Estimates from a network trained on simulations for possibly hypothetical materials (not first-principles results):

crystal, symmetry, case, theory, IP [eV]
BaTlSeF, P4/nmm, "(001) surface, from the bulk band edges", ML-HSE06, 4.81
monoclinic NF₇C (111) surface, Pc, from the bulk band edges, ML-r2SCAN, 9.97
cubic zinc gallate (111) surface, Fd-3m, from the bulk band edges, ML-r2SCAN, 5.37
orthorhombic NaCaF₃ (010) surface, Pnma, from the bulk band edges, ML-r2SCAN, 8.00
Sr4CaO5, P2/m, "(001) surface, from the bulk band edges", ML-r2SCAN, 3.88
orthorhombic PdNiSrO₄ (101) surface, Imma, from the bulk band edges, ML-r2SCAN+U, 2.50
monoclinic ZnMgCl₂F₂ (101) surface, P2₁, from the bulk band edges, ML-r2SCAN, 8.44
tetragonal Sr₄Sb₂O (103) surface, I4/mmm, from the bulk band edges, ML-HSE06, 2.21
LiNbSe2, P63/mmc, "(10-12) surface, from the bulk band edges", ML-HSE06, 4.48
monoclinic RhRa₂F₇ (001) surface, P2₁/c, from the bulk band edges, ML-HSE06, 6.68
hexagonal Sc₄Ba₃O₉ (0001) surface, P6₃/m, from the bulk band edges, ML-r2SCAN, 2.51
monoclinic Cu₃LaO₆ (21-2) surface, P2₁/c, from the bulk band edges, ML-r2SCAN, 6.03
half-Heusler RhZrSb (110) surface, -, from the bulk band edges, ML-HSE06, 4.41
monoclinic Cr₃SrBa₂O₁₂ (101) surface, P2₁, from the bulk band edges, ML-HSE06, 8.05
tetragonal BiNi₂Hf₂Sb (001) surface, I-42d, from the bulk band edges, ML-HSE06, 4.19
rhombohedral In₄HgP₄Te (11-20) surface, R3m, from the bulk band edges, ML-r2SCAN, 5.01
tetragonal Ti₈CdBa₇O₂₄ (100) surface, I4mm, from the bulk band edges, ML-r2SCAN, 5.47
LiMn2F6, P42nm, "(100) surface, from the bulk band edges", ML-r2SCAN+U, 7.07
orthorhombic Y₂La₄Ba₃O₁₂ (101) surface, Pnma, from the bulk band edges, ML-r2SCAN, 4.20
Be4BPS4, C2/c, "(110) surface, from the bulk band edges", ML-r2SCAN, 5.94
P4O6S, P21/c, "(100) surface, from the bulk band edges", ML-HSE06, 6.93
tetragonal Zn₄CdSe₅ (1110) surface, I-4m2, from the bulk band edges, ML-HSE06, 6.20
rhombohedral strontium manganite (10-14) surface, R-3m, from the bulk band edges, ML-r2SCAN+U, 6.45
rhombohedral NiMnB₂O₆ (0001) surface, R-3, from the bulk band edges, ML-HSE06, 7.06
cubic Sc₃GdO₆ (111) surface, Ia-3, from the bulk band edges, ML-r2SCAN, 6.26
hexagonal strontium metasilicate (20-21) surface, P6₃/mmc, from the bulk band edges, ML-HSE06, 6.60
monoclinic MgBa₂SbAs (100) surface, P2₁/m, from the bulk band edges, ML-HSE06, 3.41
C15H14FeO4, Cc, "(101) surface, from the bulk band edges", ML-HSE06, 5.93
Sr6Sb2AsB, P21/c, "(10-1) surface, from the bulk band edges", ML-HSE06, 2.98
monoclinic Cu₃Ag₂Cl₈ (010) surface, C2/m, from the bulk band edges, ML-r2SCAN+U, 6.61
monoclinic VCa₅N₅ (11-1) surface, C2/m, from the bulk band edges, ML-HSE06, 2.80
trigonal Bi₂Pb₂Te₄S (0001) surface, P-3m1, from the bulk band edges, ML-HSE06, 5.26